MnW7(P2O7)8 in P-1
functional: ML-r2SCAN+U
incompressibility: 56 GPa

monoclinic ZrMn₂AlCu₅Ge in #8
functional: ML-r2SCAN
incompressibility: 129 GPa

monoclinic RbTaSb₂ in #15
functional: ML-r2SCAN
incompressibility: 16.2 GPa

tetragonal K₃Rb₄TiC₃NO₁₀ in #82
functional: ML-r2SCAN
incompressibility: 32.2 GPa

monoclinic LaMnVFe₅O₁₁ in #12
functional: ML-r2SCAN+U
incompressibility: 172 GPa

Ba5Ni2O9 in P321
functional: ML-r2SCAN+U+rVV10
incompressibility: 95 GPa

tetragonal NiPdPtRh in #99
functional: ML-r2SCAN
incompressibility: 222 GPa

triclinic Pb₂Mn₂CrO₉ in #2
functional: ML-r2SCAN+U
incompressibility: 64 GPa

rhombohedral RhSc₃S₆ in #148
functional: ML-r2SCAN
incompressibility: 80 GPa

PbZrO4 in P-1
functional: ML-r2SCAN
incompressibility: 152 GPa

tetragonal Na₃Tl₂ in #136
functional: ML-r2SCAN
incompressibility: 18.1 GPa

GeSbSe4 in Pbam
functional: ML-r2SCAN+rVV10
incompressibility: 24.3 GPa

Ca2RuO4 in Pbca
functional: ML-r2SCAN+rVV10
incompressibility: 142 GPa

tetragonal Zn₂MoO₄ in #91
functional: ML-r2SCAN+U
incompressibility: 166 GPa

tetragonal Y₂CoAl₄Ge₂ in #139
functional: ML-r2SCAN
incompressibility: 97 GPa

tetragonal PdTi₂O₆ in #136
functional: ML-r2SCAN
incompressibility: 236 GPa

trigonal Ti₃Ru₂Zn in #164
functional: ML-r2SCAN
incompressibility: 188 GPa

rhombohedral Ba₃GeO₃S in #160
functional: ML-r2SCAN+rVV10
incompressibility: 53 GPa

orthorhombic CuCaPt₂O₆ in #65
functional: ML-r2SCAN
incompressibility: 197 GPa

cubic Li₂In₂SiGe in #215
functional: ML-r2SCAN+rVV10
incompressibility: 52 GPa

Gd8GaAl7O24 in Imm2
functional: ML-r2SCAN
incompressibility: 204 GPa

hexagonal BaBi in #189
functional: ML-r2SCAN+rVV10
incompressibility: 28.6 GPa

cubic Mg₆Sb₂PN in #225
functional: ML-r2SCAN
incompressibility: 71 GPa

hexagonal Mn₅Al₃P in #193
functional: ML-LDA
incompressibility: 184 GPa